ML estimates (not first-principles results):

With ML-PBEsol, we obtain for W32Ge15C (Cm) an electronic density of states at the Fermi level N(E_F) of 0.389 per eV per atom.